Surrogate-model predictions (not simulated directly)

[ML-DFT-r2SCAN] hydrogen in platinum at 600 K: grain-boundary segregation free energy ΔG_seg = -0.14 eV